Formula & Functional & Remark & Elastic modulus (E) [GPa] \\
\hline
non-crystalline indium lanthanum oxide (La/(In+La) = 0.25) & ML-r2SCAN+rVV10 & a learned potential made the glass & 95 \\